Estimated by a model fitted to DFT

At the ML-r²SCAN+rVV10 level, P63/mmc Re(10-10) on R-3c Al2O3(01-12) (remark: this method failed a lab check: work of separation) shows a work of separation of 1.6 J/m². According to ML-r²SCAN+rVV10, Pm-3m HoMg (100) covered by R32 Ni3S2 (10-11) has a work of separation of 3 J/m². According to ML-r²SCAN+rVV10, Fm-3m HfO2 (111) covered by R-3m PtCoO2 (0001) (remark: this method failed a lab check: work of separation) has a work of separation of 2.4 J/m². According to ML-r²SCAN+rVV10, Fm-3m Rb2Se (111) covered by P63/mmc WS2 (0001) has a work of separation of 0.3 J/m². At the ML-r²SCAN+rVV10 level, Pnma BeAl2O4 (100) covered by R-3 La4Ti3O12 (01-12) shows a work of separation of 2.4 J/m². At the ML-r²SCAN+rVV10 level, P-3m1 Pr2O2Se (01-11) covered by Fm-3m Pd (111) (remark: this method failed a lab check: work of separation) shows a work of separation of 1.7 J/m². According to ML-r²SCAN+rVV10, Pnnm OsSb2 (110) covered by R-3m HgIn (10-14) (remark: this method failed a lab check: work of separation) has a work of separation of 1.4 J/m². According to ML-r²SCAN+rVV10, I4/mcm Ba3TiS5 (001) covered by Fm-3m ScS (100) (remark: this method failed a lab check: work of separation) has a work of separation of 0.6 J/m². According to ML-r²SCAN+rVV10, Fm-3m BaF2(111) on F-43m SiC(110) has a work of separation of 1.2 J/m². According to ML-r²SCAN+rVV10, P6/mmm TiB2 (0001) covered by P21/m ZrTe3 (001) has a work of separation of 2.8 J/m². According to ML-r²SCAN+rVV10, P63/mmc V2AlC (0001) covered by Pm-3m TiRu (100) has a work of separation of 5.3 J/m². At the ML-r²SCAN+rVV10 level, C2/m Y2Si2O7(010) on R-3m CaCN2(01-12) shows a work of separation of 1.1 J/m². At the ML-r²SCAN+rVV10 level, P42/mnm TiO2 (101) covered by P42/mnm CrO2 (101) (remark: this method failed a lab check: work of separation) shows a work of separation of 2.8 J/m². At the ML-r²SCAN+rVV10 level, the ZnTiO3 (10−14)–CoAl (110) interface (remark: this method failed a lab check: a work of adhesion's change between two substrates) shows a work of separation of 1.8 J/m². According to ML-r²SCAN+rVV10, I-42d ZnGeAs2 (100) covered by F-43m VFeSb (100) has a work of separation of 2.5 J/m². According to ML-r²SCAN+rVV10, P63/mmc Zn (0001) covered by Fm-3m Al (100) has a work of separation of 1.4 J/m².